crystal	method	remark	result
PbTiO3/AgTaO3 on AgNbO3(001)	an ML model of a dielectric-dependent hybrid with spin–orbit coupling	this method failed a lab check	conduction-band offset (AgTaO3 minus PbTiO3) 0.35 eV
Ba0.5Pb0.5Hf0.75Sn0.25O3/Sr0.5Pb0.5HfO3 on CaZr0.75Ti0.25O3(001)	an ML model of a dielectric-dependent hybrid with spin–orbit coupling	this method failed a lab check	conduction-band offset (Sr0.5Pb0.5HfO3 minus Ba0.5Pb0.5Hf0.75Sn0.25O3) 0.26 eV
SrZr0.5Ti0.5O3/K0.5Ag0.5TaO3 on Sr0.5Pb0.5TiO3(001)	an ML model of a dielectric-dependent hybrid with spin–orbit coupling	this method failed a lab check	conduction-band offset (K0.5Ag0.5TaO3 minus SrZr0.5Ti0.5O3) -0.69 eV
β-In0.5Ga1.5O3/β-Al0.5In0.25Ga1.25O3 on β-Al1.5In0.5O3(001)	an ML model of a dielectric-dependent hybrid with spin–orbit coupling	this method failed a lab check	conduction-band offset (β-Al0.5In0.25Ga1.25O3 minus β-In0.5Ga1.5O3) 0.54 eV
junction between KSb0.5Ta0.5O3 and LaIn0.5Al0.5O3 on a (001) PrScO3 substrate	an ML model of a dielectric-dependent hybrid with spin–orbit coupling	this method failed a lab check	conduction-band offset (LaAl0.5In0.5O3 minus KTa0.5Sb0.5O3) 1.75 eV
junction between PbSn0.25Zr0.75O3 and LaScO3 on a (001) PbHf0.25Ti0.75O3 substrate	an ML model of a dielectric-dependent hybrid with spin–orbit coupling	this method failed a lab check	conduction-band offset (LaScO3 minus PbZr0.75Sn0.25O3) 2.29 eV
junction between β-Ga1.5In0.5O3 and β-Ga2O3 on a (−201) β-Ga2O3 substrate	an ML model of a dielectric-dependent hybrid with spin–orbit coupling	this method failed a lab check	conduction-band offset (β-Ga2O3 minus β-In0.5Ga1.5O3) 0.17 eV
junction between Bi0.5Y0.5ScO3 and Sr0.5Ba0.5TiO3 on a (001) BiScO3 substrate	an ML model of a dielectric-dependent hybrid with spin–orbit coupling	this method failed a lab check	conduction-band offset (Ba0.5Sr0.5TiO3 minus Y0.5Bi0.5ScO3) -1.50 eV
junction between Sr0.5Pb0.5Zr0.75Ti0.25O3 and KNb0.75Ta0.25O3 on a (001) SrHf0.5Ge0.5O3 substrate	an ML model of a dielectric-dependent hybrid with spin–orbit coupling	this method failed a lab check	conduction-band offset (KTa0.25Nb0.75O3 minus Sr0.5Pb0.5Zr0.75Ti0.25O3) -1.36 eV
junction between Ba0.5Pb0.5Sn0.75Ti0.25O3 and KTaO3 on a (001) BiScO3 substrate	an ML model of a dielectric-dependent hybrid with spin–orbit coupling	this method failed a lab check	conduction-band offset (KTaO3 minus Ba0.5Pb0.5Sn0.75Ti0.25O3) -0.65 eV
BaTiO3/NaTaO3 on K0.5Ag0.5NbO3(001)	an ML model of a dielectric-dependent hybrid with spin–orbit coupling	this method failed a lab check	conduction-band offset (NaTaO3 minus BaTiO3) 0.51 eV
junction between β-Ga0.75Al1.25O3 and β-Ga1.25Al0.75O3 on a (001) β-In0.25Ga1.75O3 substrate	an ML model of a dielectric-dependent hybrid with spin–orbit coupling	this method failed a lab check	conduction-band offset (β-Al0.75Ga1.25O3 minus β-Al1.25Ga0.75O3) -0.46 eV
junction between β-Ga1.25Al0.75O3 and β-Al1.25In0.5Ga0.25O3 on a (001) β-Al1.25Ga0.75O3 substrate	an ML model of a dielectric-dependent hybrid with spin–orbit coupling	this method failed a lab check	conduction-band offset (β-Al1.25In0.5Ga0.25O3 minus β-Al0.75Ga1.25O3) -0.35 eV
junction between β-Al0.25In0.25Ga1.5O3 and β-Ga1.75In0.25O3 on a (010) β-Al1.5Ga0.5O3 substrate	an ML model of a dielectric-dependent hybrid with spin–orbit coupling	this method failed a lab check	conduction-band offset (β-In0.25Ga1.75O3 minus β-Al0.25In0.25Ga1.5O3) -0.24 eV
junction between KNb0.75Ta0.25O3 and Ca0.5Sr0.5ZrO3 on a (001) SrZr0.25Ti0.75O3 substrate	an ML model of a dielectric-dependent hybrid with spin–orbit coupling	this method failed a lab check	conduction-band offset (Sr0.5Ca0.5ZrO3 minus KTa0.25Nb0.75O3) 2.59 eV
junction between β-Ga1.5Al0.5O3 and β-In0.25Al0.75GaO3 on a (010) β-AlIn0.25Ga0.75O3 substrate	an ML model of a dielectric-dependent hybrid with spin–orbit coupling	this method failed a lab check	conduction-band offset (β-Al0.75In0.25GaO3 minus β-Al0.5Ga1.5O3) 0.02 eV
β-AlIn0.25Ga0.75O3/β-Al1.5In0.5O3 on β-Ga2O3(001)	an ML model of a dielectric-dependent hybrid with spin–orbit coupling	this method failed a lab check	conduction-band offset (β-Al1.5In0.5O3 minus β-AlIn0.25Ga0.75O3) 0.27 eV
junction between Ag0.5K0.5TaO3 and AgTaO3 on a (001) KTa0.25Sb0.75O3 substrate	an ML model of a dielectric-dependent hybrid with spin–orbit coupling	this method failed a lab check	conduction-band offset (AgTaO3 minus K0.5Ag0.5TaO3) 0.10 eV
β-Al1.25In0.25Ga0.5O3/β-Al1.5Ga0.5O3 on β-Ga2O3(001)	an ML model of a dielectric-dependent hybrid with spin–orbit coupling	this method failed a lab check	conduction-band offset (β-Al1.5Ga0.5O3 minus β-Al1.25In0.25Ga0.5O3) 0.60 eV
junction between β-AlGa0.5In0.5O3 and β-Al0.75In0.5Ga0.75O3 on a (010) β-AlGaO3 substrate	an ML model of a dielectric-dependent hybrid with spin–orbit coupling	this method failed a lab check	conduction-band offset (β-Al0.75In0.5Ga0.75O3 minus β-AlIn0.5Ga0.5O3) -0.07 eV
AgNbO3/Ba0.5Sr0.5ZrO3 on Ba0.5Ca0.5HfO3(001)	an ML model of a dielectric-dependent hybrid with spin–orbit coupling	this method failed a lab check	conduction-band offset (Ba0.5Sr0.5ZrO3 minus AgNbO3) 2.22 eV
Ba0.5Sr0.5ZrO3/Ba0.5Pb0.5HfO3 on PbZrO3(001)	an ML model of a dielectric-dependent hybrid with spin–orbit coupling	this method failed a lab check	conduction-band offset (Ba0.5Pb0.5HfO3 minus Ba0.5Sr0.5ZrO3) -0.40 eV
junction between β-Ga2O3 and β-Al0.75In0.5Ga0.75O3 on a (−201) β-Al0.5Ga1.5O3 substrate	an ML model of a dielectric-dependent hybrid with spin–orbit coupling	this method failed a lab check	conduction-band offset (β-Al0.75In0.5Ga0.75O3 minus β-Ga2O3) 0.15 eV
junction between BaZrO3 and BaTi0.75Sn0.25O3 on a (001) NdScO3 substrate	an ML model of a dielectric-dependent hybrid with spin–orbit coupling	this method failed a lab check	conduction-band offset (BaSn0.25Ti0.75O3 minus BaZrO3) -1.34 eV
junction between SrTiO3 and CaSnO3 on a (001) CaSnO3 substrate	an ML model of a dielectric-dependent hybrid with spin–orbit coupling	this method failed a lab check	conduction-band offset (CaSnO3 minus SrTiO3) 0.46 eV
junction between PbTiO3 and AgTaO3 on a (001) CaZr0.75Ti0.25O3 substrate	an ML model of a dielectric-dependent hybrid with spin–orbit coupling	this method failed a lab check	conduction-band offset (AgTaO3 minus PbTiO3) 0.40 eV
junction between BaZrO3 and Pb0.5Sr0.5ZrO3 on a (001) SrSnO3 substrate	an ML model of a dielectric-dependent hybrid with spin–orbit coupling	this method failed a lab check	conduction-band offset (Sr0.5Pb0.5ZrO3 minus BaZrO3) 0.21 eV
junction between SrTi0.25Hf0.75O3 and La0.5Bi0.5In0.5Y0.5O3 on a (001) PbZrO3 substrate	an ML model of a dielectric-dependent hybrid with spin–orbit coupling	this method failed a lab check	conduction-band offset (La0.5Bi0.5In0.5Y0.5O3 minus SrHf0.75Ti0.25O3) 0.24 eV
junction between Pb0.5Ca0.5ZrO3 and Sr0.5Ba0.5TiO3 on a (001) Ba0.5Sr0.5TiO3 substrate	an ML model of a dielectric-dependent hybrid with spin–orbit coupling	this method failed a lab check	conduction-band offset (Ba0.5Sr0.5TiO3 minus Ca0.5Pb0.5ZrO3) -1.86 eV
junction between SrTi0.5Sn0.5O3 and KTaO3 on a (001) BaSnO3 substrate	an ML model of a dielectric-dependent hybrid with spin–orbit coupling	this method failed a lab check	conduction-band offset (KTaO3 minus SrSn0.5Ti0.5O3) -1.02 eV
junction between KSb0.75Nb0.25O3 and SrTi0.25Hf0.75O3 on a (001) SrTiO3 substrate	an ML model of a dielectric-dependent hybrid with spin–orbit coupling	this method failed a lab check	conduction-band offset (SrHf0.75Ti0.25O3 minus KNb0.25Sb0.75O3) 2.01 eV
junction between β-Al0.75In0.5Ga0.75O3 and β-AlGaO3 on a (010) β-Al0.5Ga1.5O3 substrate	an ML model of a dielectric-dependent hybrid with spin–orbit coupling	this method failed a lab check	conduction-band offset (β-AlGaO3 minus β-Al0.75In0.5Ga0.75O3) 1.24 eV